# Machine-learning estimates for real and hypothetical materials

BaPd₂ in P6₃/m, hexagonal
functional: ML-r2SCAN
zero-point vibrational energy: 17.8 meV atom⁻¹

Cs2SnF6 in P-3m1
functional: ML-r2SCAN
zero-point vibrational energy: 40.2 meV atom⁻¹

AgBiCl₆CsRb in Cm, monoclinic
functional: ML-r2SCAN+rVV10
zero-point vibrational energy: 19.3 meV atom⁻¹

Ti3Al2Zn3Sb2As4Ir4 in Cc
functional: ML-r2SCAN
zero-point vibrational energy: 34.5 meV atom⁻¹

C₂CuZr₄ in Cmcm, orthorhombic
functional: ML-r2SCAN
zero-point vibrational energy: 48.7 meV atom⁻¹

Ge₂O₅Zn in C2/c, monoclinic
functional: ML-r2SCAN+U
zero-point vibrational energy: 75 meV atom⁻¹

C₁₄H₁₀O₆Te in C2/m, monoclinic
functional: ML-r2SCAN+rVV10
zero-point vibrational energy: 192 meV atom⁻¹

Li₆O₂₇Pb₄Tc₆Ti₂ in Cc, monoclinic
functional: ML-r2SCAN
zero-point vibrational energy: 66.7 meV atom⁻¹

Ba₂O₃Sr in P3̄m1, trigonal
functional: ML-r2SCAN
zero-point vibrational energy: 33.1 meV atom⁻¹

MgCd2I2Cl4 in Fm-3m
functional: ML-r2SCAN+U+rVV10
zero-point vibrational energy: 24.5 meV atom⁻¹

InIr2O5 in C2/c
functional: ML-r2SCAN+U
zero-point vibrational energy: 68.5 meV atom⁻¹

Bi₃MoSe₈ in Pm, monoclinic
functional: ML-r2SCAN+rVV10
zero-point vibrational energy: 23.0 meV atom⁻¹

BaBi₄F₂₀Zn₃ in Pmc2₁, orthorhombic
functional: ML-r2SCAN
zero-point vibrational energy: 42.4 meV atom⁻¹

Y4Te3S3 in Amm2
functional: ML-r2SCAN+rVV10
zero-point vibrational energy: 28.8 meV atom⁻¹

C₁₂H₁₇NO₅S in P1̄, triclinic
functional: ML-r2SCAN+U
zero-point vibrational energy: 209 meV atom⁻¹

Ba3Ir4Ge4 in I-43m
functional: ML-r2SCAN
zero-point vibrational energy: 24.5 meV atom⁻¹

Tl2SeO4 in Pnma
functional: ML-r2SCAN
zero-point vibrational energy: 50.8 meV atom⁻¹

potassium diuranate in P2₁/c, monoclinic
functional: ML-r2SCAN
zero-point vibrational energy: 53.4 meV atom⁻¹

AsMg₄NTe in Cmcm, orthorhombic
functional: ML-r2SCAN+rVV10
zero-point vibrational energy: 44.6 meV atom⁻¹

BrCa₈I₃Se in F4̄3m, cubic
functional: ML-r2SCAN
zero-point vibrational energy: 22.5 meV atom⁻¹

InSn7 in P-43m
functional: ML-r2SCAN
zero-point vibrational energy: 19.5 meV atom⁻¹

CaPdSe₃ in R3̄, rhombohedral
functional: ML-r2SCAN
zero-point vibrational energy: 27.1 meV atom⁻¹

In3Sb4Te2Ir3S19 in R-3
functional: ML-r2SCAN+rVV10
zero-point vibrational energy: 37.8 meV atom⁻¹

F₈In₂Mn₃ in C2/m, monoclinic
functional: ML-r2SCAN+U+rVV10
zero-point vibrational energy: 38.6 meV atom⁻¹